Learned estimates of DFT results for known or invented materials (not calculations):

- Ca12Be17O29 (space group F-43m, #216): ML-DFT (r2SCAN) average electron effective mass 0.64 mₑ
- Ca2LaAuF8 (space group Pba2): ML-r2SCAN+rVV10 average electron effective mass 1.27 mₑ
- Ag2Co3F8 (space group C2/m, #12): ML-r2SCAN+U average electron effective mass 0.55 mₑ
- ordered Hf0.25Zr0.75ScNO6 (space group P1, #1): ML-DFT (r2SCAN) average electron effective mass 9.9 mₑ
- Ga2SiTe6 (space group P-1, #2): ML-r2SCAN+rVV10 average electron effective mass 0.54 mₑ
- La2(SeO3)3 (space group P-1, #2): ML-DFT (r2SCAN) average electron effective mass 4.0 mₑ
- Mg2Ge6Te2H6S15 (space group P212121): ML-r2SCAN+rVV10 average electron effective mass 1.43 mₑ
- Ba4SbPO (space group I4mm, #107): ML-r2SCAN+rVV10 average electron effective mass 0.31 mₑ
- BaAl2O4 (space group P2_1/m, #11): ML-r2SCAN+U average electron effective mass 0.83 mₑ
- LiLuGeS3 (space group P21/m): ML-r2SCAN+rVV10 average electron effective mass 0.47 mₑ
- La2O3 (space group Pccn, #56): ML-DFT (r2SCAN) average electron effective mass 0.96 mₑ
- Cs4Rb3Rh2SeF18 (space group C2/c, #15): ML-DFT (r2SCAN) average electron effective mass 40 mₑ
- ScPSe2S2 (space group P222, #16): ML-r2SCAN+rVV10 average electron effective mass 1.37 mₑ
- TlK2PdF5 (space group P4/mbm, #127): ML-DFT (r2SCAN) average electron effective mass 3.7 mₑ
- SrBi2PdO5 (space group P4/mbm): ML-DFT (r2SCAN) average electron effective mass 0.69 mₑ
- ordered Zn0.5Cd0.5Re2O8 (space group P2/m, #10): ML-r2SCAN+rVV10 average electron effective mass 5.9 mₑ
- Ge18H18S4 (space group P2_1/c, #14): ML-r2SCAN+rVV10 average electron effective mass 0.67 mₑ
- ZnF2 (space group Pca2_1, #29): ML-r2SCAN+U average electron effective mass 0.44 mₑ
- CsCdCl3 (space group Pm-3m, #221): ML-r2SCAN+rVV10 average electron effective mass 0.30 mₑ
- C6H17BClN (space group P2_1, #4): ML-r2SCAN+rVV10 average electron effective mass 1.50 mₑ
- ordered Fr3K0.5Na1.5Br5 (space group C2/m, #12): ML-r2SCAN+rVV10 average electron effective mass 0.35 mₑ
- K3As6N11 (space group P4_132, #213): ML-DFT (r2SCAN) average electron effective mass 0.45 mₑ
- Bi4SnSe7 (space group P-3m1, #164): ML-DFT (r2SCAN) average electron effective mass 0.216 mₑ
- CsRb14Yb7Mg7Sb16 (space group Cc, #9): ML-r2SCAN+rVV10 average electron effective mass 1.41 mₑ